Estimates, from a fitted model

Columns: ML-estimated band gap [eV]; ML-estimated Debye temperature θ_D [K]; ML-estimated polycrystalline bulk modulus [GPa]
NiSb$_{0.3}$P$_{1.7}$ is 0.60, 452, 130
Al0.05TlBi0.95SeS is 0.34, 161, 38
Dy4InSbSe9 is 1.43, 223, 60
potassium mercury chloride (KHgCl$_3$) [No. 145] is 3.81, 151, 20
rubidium gadolinium titanium oxide (Rb$_2$Gd$_2$Ti$_3$O$_{10}$) is 3.43, 442, 110
gadolinium copper silver sulfide (GdCu$_{2.55}$Ag$_{0.45}$S$_3$) is 1.63, 268, 76
gadolinium cadmium hydride (GdCdH5) is 2.96, 331, 52
RbZn0.05Co0.95O2 is 1.36, 293, 59
ZrAl2N2O2 is 3.81, 695, 200
Ge0.2Te0.9Pb0.8Se0.1 is 0.33, 167, 37
neodymium lanthanum sulfide (Nd$_{0.45}$La$_{2.55}$S$_4$) is 2.12, 279, 80
Cu2BiP2O7 is 2.51, 313, 52
tin calcium selenide (Sn$_{0.64}$Ca$_{0.36}$Se) is 1.07, 232, 50
HoFe0.1Cr0.9O3 is 2.70, 519, 200
InBaBO$_3$F$_2$ is 4.75, 334, 67
Al$_{0.88}$B$_{0.12}$N [No. 186] is 5.85, 940, 220
cesium titanium tungsten oxide (CsTi$_{0.78}$W$_{1.22}$O$_6$) is 3.24, 332, 76
barium strontium oxide (Ba$_{0.98}$Sr$_{0.02}$O) is 4.25, 287, 74
HClO$_4$ is 8.55, 244, 12
KMn$_4$B$_3$Te$_9$ is 1.37, 169, 26
Mn0.92Ni0.08O is 3.62, 499, 150
K$_2$VAg$_{0.95}$Tl$_{0.05}$S$_4$ is 1.82, 196, 21
rubidium cesium bromide (Rb$_{0.9}$Cs$_{0.1}$Br) is 6.87, 133, 14
Ho$_{21}$Cs$_6$ClO$_{34}$ is 5.27, 329, 100
NaYbSe$_{1.97}$Te$_{0.03}$ is 1.85, 215, 47
cesium molybdenum bromide (Cs$_2$MoBr$_6$) is 1.47, 117, 12
indium cobalt chloride (InCoCl$_4$) is 3.02, 171, 18
BiGa$_2$Li$_2$SbTe$_7$ is 0.57, 163, 27
Y$_{0.3}$Bi$_{2.7}$BTeO$_9$ is 2.78, 294, 80
SrPt$_{0.8}$Be$_{0.2}$Si$_2$O$_6$ is 3.16, 429, 100
In2Se0.05S2.95 is 2.16, 243, 57
La3Ag0.82SnS6.79Te0.21 [P63] is 2.34, 259, 58